Learned estimates of DFT results for materials that may not exist (not calculations):

With an ML model of the study of adsorption in HSE06 (starting from r2SCAN's structures), we obtain for a (001)-oriented surface of MnHf<sub>4</sub>C<sub>4</sub> (I4/m, #87) a ΔE_H* (HSE06) of -0.84 eV.